formula, space group, case, method, remark, result
C4H7InO5, Cmcm, -, ML-r2SCAN+rVV10, -, hole effective mass 3.9 m_0
RhMn3, Pm-3m, "neutral V(Rh) defect, Rh-rich chemical potentials", ML-DFT (r2SCAN), -, formation enthalpy 2.56 eV
a-Si6Se41S53, -, -, ML-DFT (r2SCAN), a learned potential made the glass, static relative permittivity 5.72
"junction between In0.5Ga0.5As and GaAs0.25P0.75, strained to GaAs (110)", -, -, ML-HSE06 with spin–orbit coupling, this method failed a lab check, CBO (GaAs0.25P0.75 − In0.5Ga0.5As) 0.46 eV